Predictions of a model fitted to DFT for materials that may not exist (not first-principles results):

ML-r²SCAN run on monoclinic HGaGe2N4 in Pc, monoclinic finished: mean lattice thermal conductivity with one isotope of each element at 300 K by the Boltzmann equation in r2SCAN = 49 W/(m K)
ML-r²SCAN run on rhombohedral Ba3CaPdO6 in R-3c, rhombohedral finished: bulk modulus = 100 GPa
ML-r²SCAN run on orthorhombic La2Bi4O8Te in Cccm, orthorhombic, temperature: 300 finished: mean lattice thermal conductivity with one isotope of each element at 300 K by the Boltzmann equation in r2SCAN = 2.0 W/(m K)
ML-r²SCAN+rVV10 run on orthorhombic SF4 in Fdd2, orthorhombic, (1 2 0) slab finished: surface energy = 0.1 J/m²
ML-r²SCAN run on monoclinic BaB6O10 in P2_1/c, monoclinic finished: hole mass = 12 m_e
ML-r²SCAN run on monoclinic Hf4Ti4Fe3Ni9Rh4 in Cm, monoclinic finished: shear modulus = 73 GPa
ML-r²SCAN run on glassy Co-Fe-Ta (23 at.% Fe and 12 at.% Ta, balance Co) (remark: a learned potential made the glass; the modulus is about 15% above a fully relaxed glass's) finished: Young's modulus = 166 GPa
ML-r²SCAN run on orthorhombic Y2Ni3Al9 in Cmcm, orthorhombic, (1 0 0) slab finished: work function = 4.2 eV